Crystal	Functional	Remark	Conduction band offset (CBO, barrier for electrons) [eV]
Al0.8Zr0.2O1.6–GaAs interface	ML-r2SCAN with hybrid band edges	a learned potential made the glass; this method failed a lab check	2.27
Ti0.8La0.2O1.9–1L WSe2 interface	ML-r2SCAN with hybrid band edges	a learned potential made the glass; this method failed a lab check	0.30
GeO2–InSb interface	ML-r2SCAN with hybrid band edges	a learned potential made the glass; this method failed a lab check	2.05
GaO1.29N0.14–InP interface	ML-r2SCAN with hybrid band edges	a learned potential made the glass; this method failed a lab check	0.47